Estimated by a model fitted to DFT

Q: What does ML-predicted r2SCAN+rVV10 give for P-3m1 PtTe2(0001) on P63/mmc Sc2O2S(0001) (remark: this method failed a lab check: work of separation)?
A: The W_sep is 0.28 J/m².

Task: estimate the ML-predicted r2SCAN+rVV10 result for I4/mmm La2O2Te(102) on I4/mmm Sm2O2Te(102).
Answer: W_sep 1.46 J/m²

Task: estimate the ML-predicted r2SCAN+rVV10 result for R3m NiS(11-20) on P-3m1 SnS2(0001) (remark: this method failed a lab check: work of separation).
Answer: W_sep 0.27 J/m²

Q: What does ML-predicted r2SCAN+rVV10 give for the trinickel silicide (111) (Pm-3m)/LaCd (111) (Pm-3m) interface?
A: The W_sep is 2.66 J/m².

Q: What does ML-predicted r2SCAN+rVV10 give for rhodium (111) on dinickel silicide (210) (remark: this method has passed no lab check, and failed one on pairs that react)?
A: The W_sep is 4.42 J/m².

Task: estimate the ML-predicted r2SCAN+rVV10 result for the beryllium (10-11) (P63/mmc)/cesium (110) (Im-3m) interface.
Answer: W_sep 0.97 J/m²

Task: estimate the ML-predicted r2SCAN+rVV10 result for Fm-3m Au(100) on R-3m Ba3P2O8(0001) (remark: this method failed a lab check: work of separation).
Answer: W_sep 0.45 J/m²

Q: What does ML-predicted r2SCAN+rVV10 give for aluminum (001) on dinickel boride (112) (remark: this method has passed no lab check, and failed one on pairs that react)?
A: The W_sep is 3.84 J/m².

Task: estimate the ML-predicted r2SCAN+rVV10 result for I4/mmm In(101) on P41212 Ti5Si4(001).
Answer: W_sep 2.13 J/m²

Q: What does ML-predicted r2SCAN+rVV10 give for Sc(0001) on TiAl-ended Ti3AlC(001) (antiperovskite structure) (remark: this method has passed no lab check, and failed one on pairs that react)?
A: The W_sep is 3.02 J/m².

Q: What does ML-predicted r2SCAN+rVV10 give for the TiW (111) (Fd-3m) [bcc (111)]/HfRu (111) (Pm-3m) interface?
A: The W_sep is 6.82 J/m².

Task: estimate the ML-predicted r2SCAN+rVV10 result for the Ti3InN (100) (Pm-3m)/tantalum nitride (100) (Fm-3m) interface.
Answer: W_sep 2.92 J/m²

Task: estimate the ML-predicted r2SCAN+rVV10 result for the rhodium (111) (Fm-3m)/YGe (111) (Cmcm) interface.
Answer: W_sep 3.64 J/m²

Task: estimate the ML-predicted r2SCAN+rVV10 result for the hafnium disulfide (0001) (P-3m1)/thallium(I) oxide (0001) (R-3m) interface.
Answer: W_sep 0.37 J/m²

Task: estimate the ML-predicted r2SCAN+rVV10 result for the indium nitride (0001)B (P63mc)/magnesium chloride (0001) (P-3m1) interface.
Answer: W_sep 0.22 J/m²

Task: estimate the ML-predicted r2SCAN+rVV10 result for P31c Ge3N4(10-10) on P63/m Ba4Ta2O9(10-10).
Answer: W_sep 1.12 J/m²

Q: What does ML-predicted r2SCAN+rVV10 give for the Pd20Te7 (11-20) (R-3)/cadmium fluoride (111) (Fm-3m) interface (remark: this method failed a lab check: work of separation)?
A: The W_sep is 0.59 J/m².

Q: What does ML-predicted r2SCAN+rVV10 give for the Cu3Au (111) (Pm-3m)/SrGeTeO6 (0001) (P312) interface (remark: this method failed a lab check: work of separation)?
A: The W_sep is 0.48 J/m².

Q: What does ML-predicted r2SCAN+rVV10 give for the boron suboxide (0001) (R-3m)/KErTe2 (0001) (R-3m) interface?
A: The W_sep is 0.56 J/m².

Q: What does ML-predicted r2SCAN+rVV10 give for the Nb3Al2C (110) (P4132)/ZrIr3 (110) (Pm-3m) interface?
A: The W_sep is 5.18 J/m².

Task: estimate the ML-predicted r2SCAN+rVV10 result for the TiAlN2 (001) (P4/mmm) [rock salt (100)]/antimony (0001) (R-3m) interface.
Answer: W_sep 0.94 J/m²

Task: estimate the ML-predicted r2SCAN+rVV10 result for R-3m RbLuO2(0001) on Fd-3m Ge(111).
Answer: W_sep 0.42 J/m²

Task: estimate the ML-predicted r2SCAN+rVV10 result for P4/mmm CuAu(101) on Pbcn FeAl3Si2(100).
Answer: W_sep 2.74 J/m²

Task: estimate the ML-predicted r2SCAN+rVV10 result for the trinickel boride (001) (Pnma)/boron nitride (0001) (P63/mmc) interface (remark: this method failed a lab check: work of separation).
Answer: W_sep 0.95 J/m²

Q: What does ML-predicted r2SCAN+rVV10 give for the B13C2 (01-15) (R-3m)/iridium (100) (Fm-3m) interface?
A: The W_sep is 4.89 J/m².

Task: estimate the ML-predicted r2SCAN+rVV10 result for vanadium (110) on strontium molybdate(IV) (110) (remark: this method has passed no lab check, and failed one on pairs that react).
Answer: W_sep 3.46 J/m²

Task: estimate the ML-predicted r2SCAN+rVV10 result for the uranyl fluoride (0001) (R-3m)/RuGa2 (010) (Fddd) interface.
Answer: W_sep 0.63 J/m²

Q: What does ML-predicted r2SCAN+rVV10 give for the aluminum (110) (Fm-3m)/germanium (111) (Fd-3m) interface (remark: this method failed a lab check: work of separation)?
A: The W_sep is 1.72 J/m².

Task: estimate the ML-predicted r2SCAN+rVV10 result for the magnesium ditelluride (100) (Pa-3)/SrZrN2 (10-14) (R-3m) interface.
Answer: W_sep 0.71 J/m²

Q: What does ML-predicted r2SCAN+rVV10 give for the BaAgSb (11-20) (P63/mmc)/strontium nitride iodide (10-14) (R-3m) interface?
A: The W_sep is 0.68 J/m².

Task: estimate the ML-predicted r2SCAN+rVV10 result for the trinickel diselenide (01-12) (R32)/arsenic telluride (001) (C2/m) interface (remark: this method failed a lab check: work of separation).
Answer: W_sep 0.29 J/m²

Task: estimate the ML-predicted r2SCAN+rVV10 result for the Gd2BiO2 (103) (I4/mmm)/niobium monoboride (010) (Cmcm) interface.
Answer: W_sep 2.62 J/m²